Surrogate-model predictions

- trigonal La₂O₃(0001) with a LaPb₃(111) overlayer: ML-predicted r2SCAN+rVV10 (remark: this method failed a lab check: work of separation) work of interfacial separation 0.91 J m-2